Estimated by a model fitted to DFT

- polar orthorhombic HfO₂, interstitial manganese diffusion, doubly positive: estimated r2SCAN migration barrier 2.7 eV